ML estimates:

[ML-r²SCAN+rVV10] glassy Al0.48O0.09H0.43 (mass density 1.844 g cm⁻³) (remark: a learned potential made the glass): formation energy = -0.65 eV/atom
[ML-r2SCAN] Nb7SiMo16 (I4): bulk modulus = 242 GPa